ML estimates (not calculations)

When Pr2Y2TeSO12 (P21) is calculated with ML-DFT-r2SCAN, the polaronic electron mass is 2.8 m0.
When silver bismuth zirconium selenide (AgBiZrSe4) (Imma, #74) is calculated with ML-DFT-r2SCAN, the polaronic electron mass is 0.4 m0.
When PbSi2O5 (P2_1/c, #14) is calculated with ML-DFT-r2SCAN, the polaronic electron mass is 2.1 m0.
We ran ML-DFT-r2SCAN on BaY2PdSe4 (Cmcm) and found that its polaronic electron mass is 1.1 m0.
When rubidium mercury bromide (Rb2HgBr4) (P6_3, #173) is calculated with ML-r²SCAN+rVV10 and r²SCAN, the polaronic electron mass is 1.1 m0.
We ran ML-DFT-r2SCAN on sodium lithium hafnium oxide (NaLiHfO3) (C2/c, #15) and found that its polaronic electron mass is 1.4 m0.
When MgMoN2 (P63/mmc) is calculated with ML-DFT-r2SCAN, the polaronic electron mass is 0.7 m0.
When barium calcium uranium oxide (Ba2CaUO6) (P2_1/c, #14) is calculated with ML-DFT-r2SCAN, the polaronic electron mass is 14 m0.
When SrAlCr6SbO10 (P-1, #2) is calculated with ML-DFT-r2SCAN, the polaronic electron mass is 2.1 m0.
When Ge3OF10 (I4/mmm) is calculated with ML-r²SCAN+rVV10 and r²SCAN, the polaronic electron mass is 1.4 m0.
When SrZr2O5 (C2/m) is calculated with ML-r²SCAN+rVV10 and r²SCAN, the polaronic electron mass is 2.7 m0.
When BaHfGe3O9 (P-1, #2) is calculated with ML-DFT-r2SCAN, the polaronic electron mass is 0.7 m0.